Learned estimates of DFT results for known or invented materials (not first-principles results):

Ca6Bi2AsP (P2_1/c, no. 14), H_i defect, Δμ at the growth limit of lowest defect ΔHf by ML-r²SCAN+rVV10 with HSE06 band edges (remark: further charges may be stable) → midgap formation energy 1.00 eV
Pa2CuAu3 (Fmmm, no. 69), neutral Va_Cu defect, Cu-rich by ML-PBEsol → defect formation energy 1.22 eV
amorphous aluminum lanthanum silicon hafnium oxide (La/(Al+La+Si+Hf) = 0.29, Si/(Al+La+Si+Hf) = 0.15, Hf/(Al+La+Si+Hf) = 0.1) by ML-r²SCAN with HSE06's shift (remark: a learned potential made the glass; this method failed a lab check) → estimated Tauc-plot optical bandgap 6.09 eV
a-Al2O3 with an Au3Ti metal gate, interfacial oxygen 2 nm⁻² by ML-r2SCAN (remark: a learned potential made the glass) → work per unit area to separate the interface without relaxation 2.15 J/m2
amorphous Hf78P13Fe9 oxide by ML-r²SCAN+rVV10 (remark: a learned potential made the glass) → ρ 8.07 g/cc
HfNi2Ga on AlGaN2(000-1) by ML-r²SCAN with HSE06 band edges (remark: this method failed a lab check) → ΦBn 2.08 eV
a-Se-S-As-Ga (23 at.% S, 17 at.% As and 10 at.% Ga, balance Se) by an ML model of a learned potential → ρ 3.86 g/cc
amorphous Al62La30Ni8 oxide by ML-r²SCAN+rVV10 (remark: a learned potential made the glass) → ρ 4.47 g/cc